Estimates from a network trained on simulations for known or invented materials (not simulated directly):

Formula	Symmetry	Theory	Hole density of states mass [m_e]
GeMgS$_{3}$	P2$_{1}$/m, monoclinic	ML-r²SCAN+rVV10	3.20
BaLaBTe4	P21/m	ML-r2SCAN	0.69
Hg$_{4}$NaP$_{3}$Se$_{16}$TeTl$_{3}$	P$\bar{1}$, triclinic	ML-r²SCAN+rVV10	2.88
BrO$_{4}$Tm	Pnma, orthorhombic	ML-r2SCAN	6.2
F$_{6}$FrLaRb$_{2}$	C2/m, monoclinic	ML-r2SCAN	13.6
AlGeLaS$_{4}$	P2$_{1}$, monoclinic	ML-r²SCAN+rVV10	2.64
CN$_{2}$OSr$_{2}$	Ibam, orthorhombic	ML-r2SCAN	3.29
As$_{3}$Ca$_{5}$H	P6$_{3}$/mcm, hexagonal	ML-r²SCAN+rVV10	0.240
B$_{2}$O$_{9}$Pd$_{2}$W	R$\bar{3}$, rhombohedral	ML-r²SCAN+U	7.9
TlMgBrCl6	C2/c	ML-r²SCAN+U+rVV10	7.4
AlCsO$_{2}$	P6$_{3}$/mmc, hexagonal	ML-r2SCAN	7.8
Ag$_{3}$K$_{2}$P$_{2}$Rb	R$\bar{3}$m, rhombohedral	ML-r²SCAN+rVV10	1.91